Estimated by a model fitted to DFT

| crystal | space group | system | method | remark | result |
|---|---|---|---|---|---|
| rutile GeO2 | P42/mnm | nearest-neighbour pair of Y occupying one Ge site and one K atom in an interstitial position | ML-estimated HSE06 | shallow levels aren't counted | +1/0 charge-state transition energy above the VBM 0.37 eV |
| monoclinic ZrO2 | - | N_O-Cr_i pair | estimated HSE06 | shallow levels aren't counted | (+7/+5) level measured from the valence band maximum 1 eV |
| α-Al2O3 | - | nearest-neighbor pair of a Na_Al substitution and a N_O substitution | ML-predicted HSE06 | shallow levels aren't counted | -1/-2 level relative to the VBM 2.67 eV |
| monoclinic HfO2 | - | complex of In at a site normally held by Hf and an interstitial C atom at nearest-neighbour separation | estimated HSE06 | shallow levels aren't counted | 0/-1 level relative to the VBM 3.39 eV |
| hexagonal La2O3 | - | N replacing an O atom paired with Ta on the La site | ML-predicted HSE06 | shallow levels aren't counted | transition level above valence band (+3/+1) 1.89 eV |
| 4H-SiC | - | substitutional Ti on the Si site adjacent to Cl on the C sublattice | ML-HSE06 | shallow levels aren't counted | thermodynamic charge transition level (+1/0) from the valence band 2.64 eV |
| tungstenite (WS2) | P63/mmc | Mo_W-Cu_i complex | surrogate HSE06 | shallow levels aren't counted | transition level above valence band (0/-1) 1.47 eV |
| α-GaN | - | As on Ga's site next to Sn on Ga's site | surrogate HSE06 | shallow levels aren't counted | transition level for +3/+1 relative to the VBM 1.97 eV |
| wurtzite AlN | - | one H atom in an interstitial position and the Ti_Al substitutional defect on neighbouring sites | ML-predicted HSE06 | shallow levels aren't counted | transition level above valence band (+2/0) 2.3 eV |
| h-BN | P63/mmc | complex of a F atom occupying a N site and Fe at a B site | ML-predicted HSE06 | shallow levels aren't counted | location of ε(+1/0) above the valence band edge 3.5 eV |
| alpha-quartz SiO2 | - | interstitial Na next to interstitial Na | ML-estimated HSE06 | shallow levels aren't counted | transition level above valence band (+2/0) 5.13 eV |
| HfSiO4 | I41/amd | V_Hf defect and Y on the Hf sublattice on neighbouring sites | surrogate HSE06 | shallow levels aren't counted | transition level above valence band (-1/-3) 2.02 eV |
| HfZrO4 | Pc | F on O's site next to interstitial Fe, an ordered alloy | surrogate HSE06 | shallow levels aren't counted | transition level above valence band (+2/+1) 3.38 eV |
| bixbyite Y2O3 | - | Zn on Y's site next to interstitial Cl | ML-HSE06 | shallow levels aren't counted | transition level above valence band (-1/-2) 3.11 eV |
| β-Si3N4 | - | As on N's site next to Si on N's site | ML-HSE06 | shallow levels aren't counted | -1/-2 level relative to the VBM 5.59 eV |
| diamond (C) | - | Cl on C's site next to N on C's site | ML-HSE06 | shallow levels aren't counted | transition level above valence band (-1/-2) 5.07 eV |